La2Ni4BaAs3 (space group P-4m2) by ML-DFT (r2SCAN) → opaque-surface solar absorptance α_sol 51.6 %